Estimates, from a fitted model

For each compound: ML-estimated thermal conductivity [W/(m K)]; ML-estimated Debye temperature [kelvins]; ML-estimated volume per atom [Å³]; ML-estimated bulk modulus [GPa]
Ca₂.₉₅₈Mn₀.₀₀₃Sc₀.₀₈₄₂Fe₀.₀₁₄₉Al₁.₉₄Si₃O₁₂: 7.2 828 10.4 168
Gd₃WO₆F₃ (P6₃/m, hexagonal): 1.83 366 12.8 132
Ag₃VSe₄: 0.75 148 26 23.9
CrAs₂: 6.4 431 16.1 121
Na0.9Ag1.1MoO4: 1.20 257 14.0 63
Zr₀.₈₄Ti₀.₁₆CoSb: 11.4 394 18.3 133
FePbS₂O₈: 1.96 358 12.7 55
CuF: 2.26 233 13.4 62
LaBiSe₂S: 0.99 196 28 53
Cr₂Ag₂PdS₆: 0.87 227 18.4 71
K₀.₁₆₅Cu₀.₃₈₅Ag₀.₄InTe₂: 0.93 162 31 29.8
Cd₀.₀₄Ca₀.₉₆Se: 5.9 314 26 52
RbLaTi₂O₆: 2.10 478 12.8 122
TiHgS3: 0.81 218 21 43.8
Co₇GeISe₅: 1.71 243 17.7 59
Cc BaNa(BS2)3: 1.29 229 23 21.1
Hf0.72Ce0.28O2: 4.09 424 12.2 171
Nd₄Ti(SeO)₄: 1.54 276 20 81
Ba7Zn8As6P4: 1.42 265 25 50.0
Zn₀.₉₈₆Te₀.₇₅₅Sm₀.₀₅₁₈Sb₀.₂₀₇₂: 2.35 220 28 47.3
Sr₀.₈Ba₀.₂HfS₃: 1.19 286 23 75
GeCl₂: 1.57 184 26 19.2
Mg₂TaBiO₆: 1.87 423 12.1 129
Nb₂PdS₆: 13.0 269 19.0 51